Learned estimates of DFT results for real and hypothetical materials (not simulated directly):

1L-α-In2Se3 (octahedral In down)/Ru(10-11) interface / ML-r2SCAN+rVV10 / energy per unit area to separate the interface into unrelaxed slabs 3.69 J m-2
1L-HfS2/MoSi2(110) interface / ML-r2SCAN+rVV10 / energy per unit area to separate the interface into unrelaxed slabs 0.76 J m-2